Estimates for ideal, clean interfaces

orthorhombic MgTe2O5(110) on tetragonal Cu2HgSiTe4(001); ML-estimated r2SCAN+rVV10; W_sep 0.43 J/m²
Al3Sc(111) on Mo-ended Mo3Si(110) (A15 structure); ML-estimated r2SCAN+rVV10 (remark: this method has passed no lab check, and failed one on pairs that react); W_sep 3.84 J/m²
cubic gallium arsenide (110) on tetragonal zinc silicon arsenide (110); ML-estimated r2SCAN+rVV10; W_sep 1.73 J/m²
orthorhombic chrome carbide (100) on cubic cesium lead chloride (110); ML-estimated r2SCAN+rVV10 (remark: this method failed a lab check: work of separation); W_sep 1.31 J/m²